crystal, space group, system, functional, remark, result
calcium manganese iridium silicide (CaMnIrSi2), "I-4m2, tetragonal", -, ML-HSE06, -, estimated bandgap energy 0.0 eV
Al4Sn2VSbO13, "P21, monoclinic", temperature: 300, ML-r2SCAN, -, mean κ_lat at room temperature with no phonon–isotope scattering (r2SCAN phonon BTE) 4 W/(m·K)
monolayer GaTe on Bi(01-12), -, -, ML-r²SCAN+rVV10, -, unrelaxed work of separation W_sep 0.3 J/m²
Immm CsO(010) on I4/mmm La2O2Te(103), -, -, ML-r²SCAN+rVV10, this method failed a lab check, work of interfacial separation 0.7 J/m²
Ag8Zn16GaAl7O32, I-42m, -, ML-r2SCAN, -, electron effective mass 0.3 mₑ
Ta2MoN5, P-1, (211) surface, ML-RPBE, -, adsorption energy of atomic hydrogen at the GGA-RPBE level -0.7 eV
NaSi2As3, "P42/nmc, tetragonal", Na self-interstitial, ML-r²SCAN+rVV10 with HSE06 band edges, further charges may be stable, ε(0/1+) − Ev 1.1 eV
Mn2GeO4, "R-3, rhombohedral", -, "ML-r²SCAN+rVV10, without spin-orbit coupling, over all directions", -, electron effective mass 0.4 mₑ
crystalline Zr3HfN4/Al2O3 interface, -, -, ML-r2SCAN, a learned potential made the glass; this method failed a lab check, gate electrode EWF 4.0 eV
Ag (111) grown on BaZnO2 (01-12), -, -, ML-r²SCAN+rVV10, this method failed a lab check, work of interfacial separation 1.1 J/m²
SiAs4S8, F-43m, N on S's site, ML-HSE06, further charges may be stable, ε(1−/0) − Ev 0.1 eV
"junction between GaSb and InxAl1−xSb (x = 0.125), pseudomorphic on GaSb(001)", -, -, ML-HSE06+SOC, this method failed a lab check, valence band offset ΔEv (positive if lower in In0.125Al0.875Sb) 0.3 eV
amorphous Al43Sn40Fe17 oxide, -, -, ML-r²SCAN+rVV10, a learned potential made the glass, E 140 GPa
In0.875Al0.125P/Al0.125Ga0.875Sb on In0.5625Ga0.4375As(110), -, -, ML-HSE06+SOC, this method failed a lab check, valence band offset ΔEv (positive if lower in Al0.125Ga0.875Sb) -1.3 eV
F-43m GaSb(110) on R-3c Al2O3(0001), -, -, ML-r²SCAN+rVV10 with HSE06 band edges, -, valence band offset ΔEv (positive if lower in Al2O3) 3.2 eV
Sr3CdCoO6, C2/c, -, ML-r²SCAN+U and HSE06, -, electronic dielectric constant 4.5
Sr4Cl7Br, "P3m1, trigonal", -, ML-r²SCAN+rVV10, -, electron effective mass 0.6 mₑ
amorphous Ti38Se62 (at.%), -, -, ML-r²SCAN with HSE06's shift, a learned potential made the glass; this method failed a lab check, estimated optical band gap (Tauc) 1.9 eV
strontium telluride (Sr4Te3), "R-3m, rhombohedral", (21-37) face, ML-RPBE, -, ΔE_ads(CO) at the RPBE level -1.0 eV
cobalt thorium oxide (CoThO3), "C2/c, monoclinic", -, ML-r2SCAN, -, modulus of rigidity 56 GPa
amorphous Y0.61Si0.39O1.318N0.251, -, -, ML-HSE06, a learned potential made the glass, estimated band gap (tail states included) 4.5 eV
CsIn(HPO4)2, "I-4, tetragonal", -, ML-HSE06, -, estimated bandgap energy 6.0 eV
Sc6HfTa2C6N3, P-3m1, -, ML-r2SCAN, -, estimated bandgap energy 0.0 eV
interface between Pt2Te3 and AlN (000-1), -, -, ML-r2SCAN, -, interface energy E_int 2.0 J/m²